Estimates from a network trained on simulations for known or invented materials (not first-principles results)

With ML-r2SCAN meta-GGA, we obtain for LaMn3AlRu3Au [P3m1] a bulk modulus B of 120 GPa.